* Cr(110) on LiF(001) (rock salt structure): ML-r2SCAN+rVV10 with HSE06 band edges electron barrier 5.6 eV